| crystal | functional | valence offset (film less substrate) [eV] |
|---|---|---|
| Fm-3m CdF2(110) on 4H SiC(11-20) | ML-r2SCAN+rVV10 with HSE06 band edges | -4.10 |